Estimated by a model fitted to DFT

HfO2 (Pca21), S on O's site next to Si on O's site
functional: estimated HSE
pairing energy (positive means attraction) for S_O^{×} + Si_O^{••••} → (S_O-Si_O)^{••••}: 1.32 eV

indium gallium zinc oxide (InGaZnO4) (#10), nearest-neighbor F_i–Y_Ga pair, atomically ordered alloy
functional: ML-estimated HSE
pairing energy (positive means attraction) for Y_Ga^{×} + F_i^{•} → (Y_Ga-F_i)^{•}: 0.64 eV